Estimates for ideal, clean interfaces

formula  method  remark  interface separation energy [J/m²]
I4/mmm In(001) on R-3m NaHoS2(10-11)  ML-r2SCAN+rVV10  this method failed a lab check: work of separation  0.6
I41/amd TiO2(112) on Fm-3m KH(110)  ML-r2SCAN+rVV10  -  0.46